Machine-learning estimates for possibly hypothetical materials.

Formula; Symmetry; Case; Functional; Heat of solution from its element [eV]
cubic Zn (zinc); Fm-3m; iridium dissolved at low concentration; ML-r2SCAN meta-GGA; -0.6